Predictions of a model fitted to DFT for real and hypothetical materials.

## Sr3Co8Si4 in I4/mmm
ML-DFT (r2SCAN) results
bulk modulus: 64 GPa